Ge6OZr10 (R3)
functional: ML-DFT (r2SCAN)
R at λ = 450 nm: 45 %